Machine-learning estimates for known or invented materials

When the FeRuSb6(001) surface [#12] is calculated with ML-r²SCAN+rVV10, the work function is 4.66 eV.

When calcium zirconium selenide (CaZrSe3) [#62] is calculated with ML-r²SCAN+rVV10, the estimated band gap E_g is 0.70 eV.

We ran ML-HSE on (BF3)(PF3) [#4] and found that its optical dielectric constant is 1.89.

We ran ML-r²SCAN+rVV10 on amorphous Si73Al14P8Mg5 oxide (remark: a learned potential made the glass) and found that its mass density ρ_m is 2.32 g/cm^3.